Calculated results with some random noise added

Calculations on Ge in place of one Si atom paired with a F_i interstitial in 4H-SiC [P63mc] with approximate HSE06 yield a binding energy when E_F lies at mid-gap of -0.06 eV.